Estimated by a model fitted to DFT

1. wurtzite AlN, lithium atom at an interstitial site beside silver replacing an aluminum atom: estimated HSE06 (remark: shallow levels aren't counted) energy of the 0/-1 transition above the valence band top 1.64 eV